{"formula": "triclinic C16H13IO4", "sg": "P-1, #2", "xc": "ML-HSE06 hybrid DFT", "estimated band-gap energy [eV]": 3.59}
{"formula": "Si0.03125Ge0.96875/AlP interface on GaAs(110)", "xc": "ML-HSE06 + SOC", "remark": "this method failed a lab check", "band offset VBM(Si0.03125Ge0.96875) − VBM(AlP) [eV]": 1.59}
{"formula": "rhombohedral Ba3LuS6Y", "sg": "R-3c, #167", "xc": "ML-HSE06 hybrid DFT", "clamped-ion dielectric permittivity ε(∞)": 5.02}
{"formula": "cubic Ru16Si15Ta", "sg": "Fm-3m, #225", "xc": "ML-r2SCAN meta-GGA", "plasma energy [eV]": 3.92}
{"formula": "monoclinic BiIPbSe2", "sg": "C2/m, #12", "xc": "ML-r²SCAN+D4", "bulk elastic modulus [GPa]": 26.7}
{"formula": "amorphous gallium-antimony-tellurium (12 at.% Ga, 61 at.% Sb and 27 at.% Te)", "xc": "ML-r²SCAN+rVV10", "remark": "a learned potential made the glass", "density ρ [g/cc]": 5.96}
{"formula": "Hg2BeSe3", "sg": "Cmc21", "case": "(110) surface", "xc": "ML-r2SCAN meta-GGA", "IP [eV]": 5.75}
{"formula": "monoclinic MgNp3O13P3", "sg": "P21/m, #11", "xc": "ML-r²SCAN+U", "m_e* [m0]": 16.1}